Estimates only: a machine-learned model predicted what each named method would give, and no value below is a calculation or measurement. Some random noise has been added.

The surrogate r2SCAN data give the impurity-modified work of separation for the Ni(111)/ZrN(110) (rock salt structure) junction incorporating 0.12 ML of Mg (remark: not checked against measurements) as about 3.2 J/m².
Evaluating the relaxed separation energy per unit area for an overlayer of Cr(110) on ZrO2(111) (baddeleyite structure) with C at an areal density of 10.1 nm^-2 at the buried interface (remark: this method failed a lab check: a work of adhesion's change between two substrates) with surrogate r2SCAN+rVV10 gives 0.9 J/m².
Estimated work of separation (relaxed, with the impurity staying on whichever surface gives the lower energy) for a film of Sr(001) on Ti-ended Ti5Si3(0001) (Mn5Si3 structure) with S at 9.1 atoms per nm² at the interface (remark: not checked against measurements) (surrogate r2SCAN): 0.73 J/m2.
For the film-substrate work of separation (including relaxation, with the impurity remaining on the surface where it is more stable) of Ba(110) on Co2Si-type Ni2Si(100) with O at an areal density of 7.7 nm^-2 trapped beneath the film (remark: this method has passed no lab check, and failed one on pairs that react), surrogate r2SCAN+rVV10 yields 0.8 J/m².
Density functional theory with surrogate r2SCAN+rVV10 puts the work of separation after relaxation for Ni(111) on Al2O3(11-20) (corundum structure) with H at a dose of 7.0e14 cm^-2 trapped beneath the film (remark: this method failed a lab check: a work of adhesion's change between two substrates) at 1.2 J/m2.
